Estimates, from a fitted model

# ML-estimated formation enthalpy [eV/atom]; ML-estimated volume per atom [Å³]; ML-estimated characteristic Debye temperature [K]
Sc2TiSb2O10 is -2.7 11.39 620
PbWSe4 is -0.36 26.2 140
tetragonal SAl3 (I4/mmm) is -0.43 17.78 450
HoFe3Cl12 is -1.4 25.5 190
Sr2FeF7 is -3.6 13.94 350
GaBr is -0.72 28.2 170
CoRuF6 is -2.1 12.73 300
Ce0.6La0.4O1.885 is -3.8 14.30 430